A fitted model's guesses for real and hypothetical materials

## C6H4N8O3 (C2/c)
ML-HSE06 results
low-frequency dielectric constant: 4.3

## Hf4Pr4Na5O16F (I-4)
ML-r²SCAN results
low-frequency dielectric constant: 24

## ZrCaLi2F8 (I-4)
ML-r²SCAN results
low-frequency dielectric constant: 8

## In5Ga4AgSe8S4 (C2/m)
ML-r2SCAN+rVV10 results
low-frequency dielectric constant: 14

## iron dioxide (R-3m)
ML-r2SCAN+U results
low-frequency dielectric constant: 16

## ZrZn2Rb6O2F10 (I4/mmm)
ML-PBEsol+U results
low-frequency dielectric constant: 11

## Na3Cd2SbO6 (C2/c)
ML-r2SCAN and HSE06 results
low-frequency dielectric constant: 10

## Zn2CdMg2S5 (I-4m2)
ML-r2SCANh results
low-frequency dielectric constant: 7

## TlScS3 (P2_1/m)
ML-r2SCAN and r2SCAN+rVV10 results
low-frequency dielectric constant: 23

## K3La4As2H7RuRh2 (P1)
ML-r²SCAN results
low-frequency dielectric constant: 19

## PbMnP2O8 (C2/m)
ML-r2SCAN+U and HSE06 results
low-frequency dielectric constant: 18

## Zr3PtO8 (I-42m)
ML-PBE0 results
low-frequency dielectric constant: 42

## BaPd(SO4)2 (C2/m)
ML-r²SCAN results
low-frequency dielectric constant: 7

## ULiK3O5 (P-1)
ML-r²SCAN results
low-frequency dielectric constant: 9

## Sr2GaH3SCl2 (P-3m1)
ML-r²SCAN results
low-frequency dielectric constant: 8

## Sr3N2O22 (Cm)
ML-r2SCAN and HSE06 results
low-frequency dielectric constant: 7

## Li4Ge2OCl10 (I4/mmm)
ML-r2SCAN and r2SCAN+rVV10 results
low-frequency dielectric constant: 7

## Ni5Mn14Sc7O36 (Cc)
ML-r2SCAN+U and HSE06 results
low-frequency dielectric constant: 14

## tantalum(V) oxide (C2/c)
ML-r²SCAN results
low-frequency dielectric constant: 32

## Zn3Si26HgSb8As14 (P-4)
ML-r2SCANh results
low-frequency dielectric constant: 14

## Li2Ge4Bi2TeO15 (P-1)
ML-r²SCAN results
low-frequency dielectric constant: 17

## SrMgSiO4 (Pnma)
ML-r2SCAN+U, with HSE06's ε∞ results
low-frequency dielectric constant: 8

## Al2CdGe2O6 (P-31m)
ML-HSE06 results
low-frequency dielectric constant: 7

## Y5N2O12 (C2/m)
ML-r2SCAN and HSE06 results
low-frequency dielectric constant: 12